formula	symmetry	system	functional	remark	result
W<sub>4</sub>Ir<sub>4</sub>NdLa<sub>3</sub>O<sub>24</sub>	Cmmm	-	ML-r²SCAN+U	-	high-frequency dielectric constant 6.68
VS<sub>2</sub> contact to 1L ZrS<sub>2</sub>	-	-	ML-r²SCAN+rVV10 with HSE06 band edges	this method failed a lab check	electron barrier height 0.59 eV
non-crystalline 32.9Al<sub>2</sub>O<sub>3</sub>·42.5PbO·20.5HfO<sub>2</sub>·4.1Sc<sub>2</sub>O<sub>3</sub>	-	-	ML-r²SCAN with HSE06's shift	a learned potential made the glass; this method failed a lab check	estimated Tauc band gap 3.73 eV
ScZn<sub>2</sub>LiS<sub>4</sub>	R-3m	-	ML-r²SCAN+rVV10	-	effective mass of electrons 0.82 m_0
GaCdAgTe<sub>3</sub>	Cm	Cd-on-Ag antisite, in the growth that favours it most	ML-r²SCAN with HSE06 band edges	further charges may be stable	formation energy with the Fermi level at midgap 0.21 eV
non-crystalline (SiO<sub>2</sub>)<sub>0.93</sub>(Na<sub>2</sub>O)<sub>0.07</sub>	-	-	ML-r²SCAN with HSE06's shift	a learned potential made the glass; this method failed a lab check	estimated Tauc band gap 7.12 eV
amorphous SiO2/HfO2 with an oxide layer of 75% Pm and 25% Th	-	-	ML-r²SCAN	a learned potential made the glass; this method failed a lab check; the HfO2 is largely crystalline	V<sub>th</sub> shift -0.496 V
Li2IrSi	Cmcm	-	ML-r²SCAN	-	ρ(300 K) 19.3 μΩ-cm
cubic BeS (110) with a L12 ScRh<sub>3</sub> (100) overlayer	-	-	ML-r²SCAN+rVV10	this method failed a lab check	work per unit area to separate the interface into two free surfaces 1.94 J m-2
PtSrTeO<sub>6</sub>	P312	-	ML-r²SCAN	-	high-frequency dielectric constant 4.04
SrScO(PO4)	C2/c	(11-2) surface, from the bulk band edges	ML-HSE	-	ionization energy 7.96 eV
Si<sub>3</sub>ZrO<sub>8</sub>	P-1	Si self-interstitial	ML-DD-RSH-CAM	further charges may be stable	E(+/0) - E<sub>VBM</sub> 6.44 eV